Properties predicted by machine learning.

At the ML-r2SCAN with spin–orbit coupling level, monoclinic RhTlCl6 (C2) shows a spin-splitting parameter α of the valence band of 0.1106 eV Å. According to ML-r2SCAN with spin–orbit coupling, triclinic C13H13O5PW (P-1) has a spin-splitting parameter α of the valence band of 0.0000 eV Å. At the ML-r2SCAN with spin–orbit coupling level, Li4PbO3 (P21) shows a spin-splitting parameter α of the valence band of 0.1315 eV Å. According to ML-r2SCAN with spin–orbit coupling, orthorhombic Hg2Mg2Cs2O5 (Ibam) has a spin-splitting parameter α of the valence band of 0.0000 eV Å. According to ML-r2SCAN with spin–orbit coupling, monoclinic Co2H5Rb2NO5Te2 (P21/c) has a spin-splitting parameter α of the valence band of 0.0000 eV Å. At the ML-r2SCAN with spin–orbit coupling level, Rb3Mg2PaO6 (C2/m) shows a spin-splitting parameter α of the valence band of 0.0000 eV Å. According to ML-r2SCAN with spin–orbit coupling, monoclinic UNa2SiN4 (P2/m) has a spin-splitting parameter α of the valence band of 0.0000 eV Å. According to ML-r2SCAN with spin–orbit coupling, BaCa2(AsO4)2 (P-3m1) has a spin-splitting parameter α of the valence band of 0.0000 eV Å. According to ML-r2SCAN with spin–orbit coupling, AgBiOS (P4/nmm) has a spin-splitting parameter α of the valence band of 0.0000 eV Å. At the ML-r2SCAN with spin–orbit coupling level, Mg2YTaN4 (P2/m) shows a spin-splitting parameter α of the valence band of 0.0000 eV Å. At the ML-r2SCAN with spin–orbit coupling level, monoclinic CdRa2O2Cl2 (C2/m) shows a spin-splitting parameter α of the valence band of 0.0000 eV Å. According to ML-r2SCAN with spin–orbit coupling, trigonal Ba3Li2SbRu2F17 (P-3) has a spin-splitting parameter α of the valence band of 0.0000 eV Å.